ML-r2SCAN gives YNi2Sc2N [P4/mmm] a bulk elastic modulus of 121 GPa.